Neural-network predictions for known or invented materials:

Zn2In2F7 (Amm2) by ML-r²SCAN -> formation energy from the elements -2.4 eV atom⁻¹